Rough figures, taken from calculations and perturbed at random

Hf0.5Zr0.5O2 in hafnia's polar orthorhombic form, with Hf and Zr in alternate (001) planes, one Mg atom in place of a host Hf atom and one Y atom in place of a host Hf atom on neighbouring sites
functional: approximate HSE06
remark: Mg_Hf–Y_Hf can rearrange into a lower defect; the host may rearrange around Mg_Hf(+1); a lower state of Mg_Hf(+1) may be missing
pair binding energy (Mg_Hf(+1) + Y_Hf(-1) → Mg_Hf–Y_Hf(0)): 0.68 eV

ZrSiO4 (I41/amd), fluorine in place of one oxygen atom paired with substitutional nitrogen on the oxygen sublattice
functional: approximate HSE06
E_B (neutral): 3.99 eV

baddeleyite (ZrO2), Cl_O-N_O complex
functional: approximate HSE06
remark: the host may rearrange around Cl_O–N_O(+2)
transition level above valence band (+3/+2): 1.26 eV

wurtzite AlN, interstitial Ga, q = +1
functional: approximate r2SCAN
migration barrier (within the (0 0 1) plane): 0.32 eV

Y2O3 (Ia-3), W_int, q = +2, bixbyite, unpaired electrons: 2
functional: approximate HSE06
migration barrier (in all three dimensions): 2.29 eV

beta-Ga2O3, C on O's site next to Si on Ga's site
functional: approximate HSE06
ε(+1/0) − E_V: 3.11 eV

hexagonal La2O3, complex of a F_O substitution and Ge at a La site
functional: approximate HSE06
remark: the host may rearrange around F_O–Ge_La(-2)
(0/-2) level measured from the valence band maximum: 4.79 eV

4H-SiC, Ge on Si's site next to a vacancy of C
functional: approximate HSE06
binding energy (positive if they attract) (Ge_Si(0) + v_C(-2) → Ge_Si–v_C(-2)): 1.14 eV

SiO2 (P3221), interstitial gallium diffusion, α-quartz, charge +1
functional: approximate HSE06
kinetic barrier to long-range diffusion (along [0 0 1]): 0.18 eV

Si, Ru(i) in charge state 0, diamond-cubic, unpaired electrons: 2
functional: approximate r2SCAN
remark: By the program's test, r2SCAN's top is a crossing of two electronic states, and not a smooth saddle
energy barrier for diffusion (excluding formation) (in all three dimensions): 0.75 eV

Mo (Im-3m), Ga_Mo–V_Mo complex, bcc
functional: approximate r2SCAN
hopping barrier for long-range diffusion (in all three dimensions): 1.64 eV

α-SnO (P4/nmm), sodium on the tin site paired with a missing oxygen atom
functional: approximate HSE06
binding energy when E_F lies at the valence band's top: 0.65 eV

bulk 2H-WS2, mobile interstitial C, q = 0
functional: approximate r2SCAN
diffusion barrier (within the (0 0 1) plane): 2.73 eV

cubic Sc2O3 (Ia-3), Al on Sc's site next to a vacancy of Sc
functional: approximate HSE06
remark: the host may rearrange around Al_Sc–v_Sc(+2); the host may rearrange around v_Sc(+2); a lower state of v_Sc(+2) may be missing
reaction energy gain for Al_Sc(0) + v_Sc(+2) → Al_Sc–v_Sc(+2): 0.65 eV

bixbyite In2O3, C_O-C_O complex
functional: approximate HSE06
remark: C_O–C_O(+8) is lower with its parts further apart; C_O–C_O(+8) may not be converged; the host may rearrange around C_O(+4); a level of C_O–C_O may be missing
binding energy of the pair in charge state +8: -4.45 eV

Ge, In atom at an interstitial site in the +1 charge state, diamond-cubic
functional: approximate r2SCAN
migration barrier (in all three dimensions): 1.08 eV